Ta2O5 (P4/n), neutral O vacancy, O-rich by ML-r2SCAN -> E_form 5.67 eV
BaSr3Zr4O12 (I4mm), neutral Ba vacancy, Ba-rich by ML-r2SCAN -> E_form 9.46 eV